Estimates for ideal, clean interfaces

Formula  Functional  Remark  Work of separation (WoS) [J/m²]
Ta$_6$S(001) on a CuAu(101) substrate  surrogate r²SCAN+rVV10  -  4.13
Bi$_2$Ru$_2$O$_7$(100) on a Lu$_2$Ti$_2$O$_7$(100) substrate  surrogate r²SCAN+rVV10  this method failed a lab check: work of separation  1.64
Ru(10-11) on a Cr$_2$O$_3$(01-12) substrate  surrogate r²SCAN+rVV10  this method failed a lab check: work of separation  2.23
Nb$_3$S$_4$(10-10) on a BaBr$_2$(100) substrate  surrogate r²SCAN+rVV10  this method failed a lab check: work of separation  0.8
Cu$_6$Sn$_5$(100) on a FeNi$_3$(110) substrate  surrogate r²SCAN+rVV10  -  3.17
Pm-3m VIr3(111) on Cmcm ScGe2(010)  surrogate r²SCAN+rVV10  -  3.85
Cmcm YSi(001) on P63/mmc WS2(0001)  surrogate r²SCAN+rVV10  this method failed a lab check: work of separation  0.83
Pnma Pd3B(010) on P4/mmm FePt(101)  surrogate r²SCAN+rVV10  -  2.75
TiC(100) on a CaO(100) substrate  surrogate r²SCAN+rVV10  this method failed a lab check: work of separation  0.69
Ti$_3$InN(110) on a Cs$_2$PbCl$_6$(110) substrate  surrogate r²SCAN+rVV10  this method failed a lab check: work of separation  2.31
Cmcm ZrGe2(010) on Cmc21 Ge2ON2(110)  surrogate r²SCAN+rVV10  this method failed a lab check: work of separation  2.77
MoN(11-20) on an YB$_6$(111) substrate  surrogate r²SCAN+rVV10  -  2.86